Estimated by a model fitted to DFT

ML-r2SCAN+rVV10 gives a cubic La (111)/Ni3B (010) stack a work per unit area to separate the interface into two free surfaces of 4.11 J/m².

ML-r2SCAN+rVV10 predicts that a NbP (001)/Pt2Ge3 (001) stack has a work per unit area to separate the interface into two free surfaces of 3.57 J/m².

ML-r2SCAN+rVV10 gives P4/mbm Ta3B2(100) on P-3m1 Pd3P2S8(0001) (remark: this method failed a lab check: work of separation) a work per unit area to separate the interface into two free surfaces of 2.41 J/m².

ML-r2SCAN+rVV10 gives the Ir (001)–MgCO3 (10−14) interface (remark: this method failed a lab check: a work of adhesion's change between two substrates) a reversible work per unit area to separate the interface into two free surfaces of 0.65 J/m².